ScLi2 (I4/mmm), (110) face; ML-r2SCAN; WF 3.3 eV
Ho4Mg7Ta3Ni2Pd (C2/m); ML-r2SCAN (remark: 4f levels left out); estimated band-gap energy 0.0 eV
beryllium chloride (P42/nmc); ML-r²SCAN and r²SCAN+rVV10; electronic dielectric constant 2.9
Ac2NbS (P4/mmm); ML-r2SCAN; estimated band-gap energy 0.0 eV
HfTaCu4Ag5 (Pm), (20-1) face; ML-r2SCAN; WF 4.5 eV
CsBAsO4F (P213); ML-HSEsol; estimated band-gap energy 6.7 eV
amorphous Mo95H5 (at.%, 2.408 g/cm3); ML-r²SCAN+rVV10 (remark: a learned potential made the glass); energy of formation 0.4 eV per atom
YScAl2Si2Ge2 (P-6m2), (20-21) surface; ML-r2SCAN; DFT-r2SCAN adsorption energy of atomic hydrogen -0.4 eV